This document contains no calculations or measurements, only machine-learned estimates of what each named method would give. Some random noise has been added.

ML-r2SCAN+rVV10 | Al(001) on LiF(001) (rock salt structure) with 12.7 S atoms per square nanometre between them (remark: this method failed a lab check: a work of adhesion's change between two substrates) | work of separation after relaxation | 0.3 J/m²
For germanium containing an extra Ti atom between lattice sites attached to the vacancy-centred TeV cluster, the incremental binding energy (separate cluster and interstitial minus the combined complex, all neutral) at the ML-HSE06 level of theory is 2.63 eV.
For the Au(111)/RuO2(101) (rutile structure) boundary decorated with Cl impurities at 6.2e14 cm⁻² (remark: this method has passed no lab check, and failed one on pairs that react), ML-r2SCAN+rVV10 gives the work of separation as about 1.17 J/m².
Modelling Bi substituting for Zn with the Ru interstitial as its nearest neighbour in wurtzite ZnO with ML-HSE06, one finds that the neutral binding energy (referenced to the two isolated neutral defects, positive if pairing is favoured) is 1.1 eV.
For an interface between La4Rh3 and Si(111) containing a single Pt interstitial (remark: an idealized interface), the segregation energy (negative when the best interface site is more stable than a site inside the semiconductor) expected from ML-r2SCAN is -2.0 eV.
ML-HSE06 puts the pair binding energy for a complex of an interstitial Pt atom and the Cr interstitial at nearest-neighbour separation in anatase TiO2 (remark: all defects neutral) at 0.9 eV.
For interstitial Al at the plane of contact between Yb3Si5 and SiGe(001) (remark: an idealized interface), the interfacial segregation energy at the ML-r2SCAN level of theory is about -2.58 eV.
For the binding energy (separated minus paired, all defects neutral) for the N_i defect next to the Bi-on-Ce substitution in CeO2, the ML-HSE06 value is 2.6 eV.
Next is an interface holding a sheet density of 9.9e14 Cl atoms per cm² between Ir(001) and bismite-type Bi2O3(010) (remark: this method failed a lab check: a work of adhesion's change between two substrates), where ML-r2SCAN+rVV10 puts the relaxed work of separation at 0.4 J/m².
Q: What is the ML-HSE06 neutral binding energy (referenced to the two isolated neutral defects, positive if pairing is favoured) for the nearest-neighbour pair of P substituting for As and Cl on the As sublattice in zinc-blende AlAs? A: 0.7 eV.
For the nearest-neighbour configuration of interstitial Cu and a single Mo interstitial in zinc-blende ZnSe (remark: all defects neutral), the defect-defect binding energy expected from ML-HSE06 is 0.8 eV.
The segregation energy (minimum dopant energy over interface sites minus its energy within the semiconductor) that ML-r2SCAN assigns to Be on SiGe(001) with Zn substituting for Si at the interface (remark: an idealized interface) is about -1.0 eV.
With the ML-HSE06 functional, the binding energy for a complex of an interstitial Ti atom and the V_Al defect at nearest-neighbour separation in zinc-blende AlAs (remark: all defects neutral) works out to 4.3 eV.
If ML-HSE06 is used for substitutional W on the Si site in the first coordination shell of B occupying one Si site in SiGe, ordered as zinc blende (the real alloy is random), the resulting defect-pair binding energy (all species neutral, positive for attraction) is 0.19 eV.
As for one Cr atom in an interstitial position located at the Si(001)/amorphous Tb2O3 boundary (remark: an idealized interface; a learned potential made the glass), the segregation energy (energy change on moving the dopant from inside the semiconductor to its most stable interface site) with ML-r2SCAN comes out at about -2.3 eV.
In the ML-HSE06 description of a defect pair in ZnS with one Se atom in place of a host S atom next to interstitial Au, the binding energy (energy released when two neutral defects form a neutral pair) is 0.6 eV.
The ML-HSE06 binding energy (cost of moving the two defects far apart, all species neutral) for Au on the Ga sublattice immediately neighbouring P on the In sublattice in InGaAs2 is 1.7 eV.
Within ML-r2SCAN, the interface segregation energy (referenced to the dopant inside the semiconductor, negative if the best interface site attracts it) for P substituting for Si located at the Si(110)/ScCo boundary (remark: an idealized interface) comes to -1.99 eV.
